ML-HSE gives CaLa8MgSi6O26 (P3) an estimated band gap of 6.46 eV.

ML-HSE predicts that NiAlAsS (Pca21, orthorhombic) has an estimated band gap of 0.43 eV.

ML-HSE gives Mg2ScV2W2O12 (C2, monoclinic) an estimated band gap of 1.65 eV.

ML-HSE gives Sr7GeTa32O88 (P312, trigonal) an estimated band gap of 4.15 eV.

ML-HSE gives BaLa3Sb2Te2 (P4/mmm, tetragonal) an estimated band gap of 0.00 eV.

ML-HSE predicts that SrCu2Sn2Te4 (Cm) has an estimated band gap of 0.76 eV.

ML-HSE predicts that LiRbHf2O8 (C2/m, monoclinic) has an estimated band gap of 5.03 eV.

ML-HSE predicts that Mg3Nb4O12F2 (P-1) has an estimated band gap of 5.02 eV.

ML-HSE predicts that FeZn6Cu2 (P42/mnm, tetragonal) has an estimated band gap of 0.00 eV.

ML-HSE predicts that PuCl3 (C2/m, monoclinic) has an estimated band gap of 3.15 eV.

ML-HSE gives Li2AcAsO (Cmcm) an estimated band gap of 1.34 eV.

ML-HSE predicts that Sn5SbTe4 (R-3m) has an estimated band gap of 0.00 eV.

ML-HSE gives Rb3Al2H9 (R-3c, rhombohedral) an estimated band gap of 4.38 eV.

ML-PBE0 gives Ca3HgTi8F40 (Cm, monoclinic) an estimated band gap of 6.78 eV.

ML-HSE06+D3 predicts that SnSb2Te4 (P-1, triclinic) has an estimated band gap of 0.27 eV.

ML-HSE gives Ba4Ca3MgGe4 (Pm, monoclinic) an estimated band gap of 0.48 eV.